Estimated by a model fitted to DFT

- scandium monotelluride (101̄0) on a Sc₅Ge₃ (0001) substrate: ML-r2SCAN+rVV10 separation work 1.13 J/m2
- titanium trialuminide (101) on a strontium carbonate (101) substrate: ML-r2SCAN+rVV10 (remark: this method failed a lab check: work of separation) separation work 0.83 J/m2
- cobalt disulfide (100) on a zinc aluminate (100) substrate: ML-r2SCAN+rVV10 (remark: this method failed a lab check: work of separation) separation work 1.52 J/m2
- tungsten mononitride (101̄0) on a cadmium telluride (100) substrate: ML-r2SCAN+rVV10 (remark: this method failed a lab check: work of separation) separation work 0.42 J/m2
- Pt₃Te₄ (0001) on a Ti₆O (101̄0) substrate: ML-r2SCAN+rVV10 separation work 2.67 J/m2
- Pmn21 Cu2CdGeS4(010) on P63mc GaN(10-10): ML-r2SCAN+rVV10 separation work 0.74 J/m2
- LaRh₂ (100) on a potassium (111) substrate: ML-r2SCAN+rVV10 separation work 0.99 J/m2
- Cmcm ZrSi2(021) on Pm-3m TiTc(100): ML-r2SCAN+rVV10 separation work 4.99 J/m2
- P63/mmc Mo2GaC(10-12) on P42/mnm ZnF2(100): ML-r2SCAN+rVV10 (remark: this method failed a lab check: work of separation) separation work 1.17 J/m2
- copper (111) on a lead (111) substrate: ML-r2SCAN+rVV10 separation work 1.94 J/m2
- barium oxide (001) covered by Pt₃Sn (111): ML-r2SCAN+rVV10 (remark: this method failed a lab check: a work of adhesion's change between two substrates) ideal work of separation (W_sep) 1.02 J/m2
- potassium chloride (001) covered by sodium (110): ML-r2SCAN+rVV10 (remark: this method failed a lab check: a work of adhesion's change between two substrates) ideal work of separation (W_sep) 0.17 J/m2
- PaAs (100) on a germanium (100) substrate: ML-r2SCAN+rVV10 (remark: this method failed a lab check: work of separation) separation work 1.82 J/m2
- chrome carbide (001) on a palladium disulfide (001) substrate: ML-r2SCAN+rVV10 (remark: this method failed a lab check: work of separation) separation work 2.42 J/m2
- zirconium nitride (100) on a BaNbO₃ (100) substrate: ML-r2SCAN+rVV10 separation work 1.68 J/m2
- gold (100) on a KErS₂ (101̄4) substrate: ML-r2SCAN+rVV10 (remark: this method failed a lab check: work of separation) separation work 0.99 J/m2